Approximate values from a learned model for real and hypothetical materials (not simulated directly).

At the ML model of a dielectric-dependent hybrid+SOC level, a β-Ga2O3/β-Al1.5In0.5O3 heterostructure on a (−201) β-Al1.5Ga0.5O3 substrate (remark: this method failed a lab check) shows an Ec(second layer) - Ec(first layer) of 0.92 eV.

According to an ML model of a dielectric-dependent hybrid+SOC, a PbZr0.75Ti0.25O3/SrZrO3 heterostructure on a (001) LaSc0.75In0.25O3 substrate (remark: this method failed a lab check) has an Ec(second layer) - Ec(first layer) of 1.37 eV.